LiTi4N4 [I4/m], (001) surface | ML-DFT-r2SCAN | E_vac − E_F: 2.88 eV
NiPd2Mg [Fm-3m], (110) surface | ML-DFT-r2SCAN | E_vac − E_F: 4.34 eV
CdRh2P4 [Fddd], (001) surface | ML-DFT-r2SCAN | E_vac − E_F: 4.54 eV
In4W6N9(11-22) slab [P-6m2] | ML-DFT-r2SCAN | E_vac − E_F: 4.29 eV
NiPd6Au2(010) slab [Fmmm] | ML-DFT-r2SCAN | E_vac − E_F: 5.13 eV
KHf3N4(101) slab [C2/m] | ML-DFT-r2SCAN | E_vac − E_F: 1.82 eV
La2CoRh4P3(210) slab [P-4m2] | ML-DFT-r2SCAN | E_vac − E_F: 3.65 eV
Ca3IrGe3(101) slab [Fmmm] | ML-DFT-r2SCAN | E_vac − E_F: 3.13 eV
CuRh2S4(310) slab [Fd-3m] | ML-DFT-r2SCAN | E_vac − E_F: 5.34 eV
CaRhO3(100) slab [Pnma] | ML-DFT-r2SCAN | E_vac − E_F: 5.43 eV
Sc2Ni3Ga(21-31) slab [R-3m] | ML-DFT-r2SCAN | E_vac − E_F: 3.60 eV
ZrMoO2(100) slab [Pnma] | ML-DFT-r2SCAN | E_vac − E_F: 3.85 eV
Sc2HfZrO(112) slab [P4/mmm] | ML-DFT-PBEsol | E_vac − E_F: 3.61 eV
La6Sn2Te3Se(100) slab [C2/m] | ML-r²SCAN+rVV10 | E_vac − E_F: 3.13 eV
Co3Ga [Pm-3m], (221) surface | ML-DFT-r2SCAN | E_vac − E_F: 4.56 eV
V3Fe8Al(10-10) slab [P3m1] | ML-DFT-r2SCAN | E_vac − E_F: 4.24 eV
RbPd4As2 [R-3m], (0001) surface | ML-r²SCAN+rVV10 | E_vac − E_F: 1.51 eV
Ac2NTe [P4/nmm], (001) surface | ML-DFT-r2SCAN | E_vac − E_F: 2.08 eV
PtBiI [Pmmn], (001) surface | ML-r²SCAN+rVV10 | E_vac − E_F: 5.28 eV
ordered W0.5Mo0.5C(001) slab [Pmmn] | ML-DFT-r2SCAN | E_vac − E_F: 4.72 eV
TiAu4(210) slab [Pnma] | ML-DFT-r2SCAN | E_vac − E_F: 4.79 eV
ScS (scandium monosulfide) [P6_3/m], (10-12) surface plane | ML-r²SCAN+rVV10 | E_vac − E_F: 3.19 eV
VMoGaC(21-30) slab [P6_3mc] | ML-DFT-r2SCAN | E_vac − E_F: 4.00 eV
BaLa2Nb2N6 [I4/mmm], (001) surface | ML-DFT-r2SCAN | E_vac − E_F: 1.48 eV